Provenance: each value below was estimated by a machine-learned model emulating the named method, and none was calculated or measured. Some random noise has been added.

If you need the binding energy (positive if they attract) (between neutral defects) for a P–As defect pair (PF–AsF) in fluorite calcium difluoride, ML-predicted DFT-HSE06 gives 3.3 eV.
For the bulk-to-interface segregation energy of an interface between a-HfO₂ and Ge (001) containing Li at an interstitial site (remark: an idealized interface; a learned potential made the glass), ML-predicted DFT-r2SCAN yields -2.6 eV.
Within ML-predicted DFT-HSE06, the association energy (neutral pair from neutral constituents, > 0 is attractive) for a complex of Ru replacing Al and Si replacing As (Ru<sub>Al</sub>–Si<sub>As</sub>) in aluminum arsenide comes to 0.5 eV.
The short answer is that the ML-predicted r2SCAN+rVV10 relaxed adhesion energy (work per area to split the interface, minimized over which surface keeps the impurity) for Mo (110)/ScB₂ (101̄1) (aluminium diboride type) with 1.1e15 atoms/cm² of Cr between film and substrate (remark: this method has passed no lab check, and failed one on pairs that react) is 4.24 J/m2.
Note on the W(i)–Sr(Ge) pair in zinc-blende Si0.5Ge0.5 (F-43m, chemically ordered alloy): binding energy (positive if they attract) (between neutral defects) with ML-predicted DFT-HSE06 is 2.49 eV.
